All results below come from a machine-learned surrogate that estimates what the named method would give; none is a calculation or measurement. Some random noise has been added.

If you need the relaxed separation work (lower of the values for leaving the impurity on the film or on the substrate) for the Mo(110)-on-C-terminated ζ-Fe2N-structured W2C(110) interface carrying 1.1e15 atoms/cm² of chlorine (remark: not checked against measurements), ML-DFT-r2SCAN gives 0.80 J/m^2.
We consider the In(101)/rock salt-structured ZrC(001) boundary decorated with 13.6 chlorine atoms per square nanometre (remark: not checked against measurements), for which the ML-DFT-r2SCAN interfacial work of separation (both surfaces relaxed, impurity retained by the one that binds it more strongly) is 0.4 J/m^2.
According to ML-r2SCAN+rVV10, the relaxed separation energy per unit area for the Os(0001)/B-type pentoxide-structured Nb2O5(111) interface after the addition of 7.9e14 atoms/cm² of zirconium (remark: this method failed a lab check: a work of adhesion's change between two substrates) equals 3.45 J/m^2.
This section concerns a film of Tl(0001) on TaN-terminated TaN(11-21) (ε-TaN type) with 1.1e15 atoms/cm² of titanium at the interface (remark: this method has passed no lab check, and failed one on pairs that react), whose work of separation (relaxed, with the impurity staying on whichever surface gives the lower energy) in ML-r2SCAN+rVV10 is about 2.44 J/m^2.
Turning to the Pt(111)/wurtzite-structured ZnO(11-20) stack with hydrogen impurities at 1.0e15 cm⁻² between the layers (remark: not checked against measurements), the ML-DFT-r2SCAN interfacial work of separation (both surfaces relaxed, impurity retained by the one that binds it more strongly) amounts to 1.2 J/m^2.
What does ML-DFT-r2SCAN give for the relaxed interfacial work of separation of Ta-terminated 211 MAX-structured Ta2AlC(0001) coated with Ag(001), with hydrogen at a dose of 1.4e15 cm^-2 at the boundary (remark: not checked against measurements)? 1.0 J/m^2.
System: Pt(001) deposited over 9.5 fluorine atoms per square nanometre on wurtzite-structured ZnO(10-10) (remark: this method failed a lab check: a work of adhesion's change between two substrates); functional: ML-r2SCAN+rVV10; relaxed adhesion energy (work per area to split the interface, minimized over which surface keeps the impurity): 1.2 J/m^2.
